Machine-learning estimates, not calculations

2H-WSe2 (P63/mmc), complex of Ge in place of one W atom and a vacant Se site by ML-estimated HSE06 => pair binding energy (Ge_W(-1) + v_Se(0) → Ge_W–v_Se(-1)) 0.62 eV